Surrogate-model predictions for possibly hypothetical materials:

According to ML-r2SCAN+rVV10, the monolayer InSe/Ni(100) interface has a Wad (unrelaxed) of 1.88 J/m2.

At the ML-r2SCAN+rVV10 level, monolayer MoS2 on TiSe2 shows a Wad (unrelaxed) of 0.28 J/m2.

At the ML-r2SCAN level, a dilute Al dopant in fcc rhodium shows a heat of solution with respect to the pure elemental solute of -2.01 eV.

At the ML-r2SCAN level, the indium–gallium anti-site defect pair in ordered In0.5GaAl0.5O3 [P6_3/mcm] (charge: 0) shows an energy cost of swapping two nearby atoms of 0.49 eV.

According to ML-r2SCAN, CuFeSc [Imma] has a predicted band gap of 0.00 eV.

At the ML-r2SCAN+rVV10 level, NiB(010) deposited on BaHfN2(001) (remark: this method failed a lab check) shows a W_sep of 1.11 J/m2.

According to ML-r2SCAN, BeCr3Tc [R3m] has an E_f of 0.08 eV atom⁻¹.

According to ML-r2SCAN and r2SCAN+rVV10, Mg2O3 [I4_1md] has a static relative permittivity of 7.9.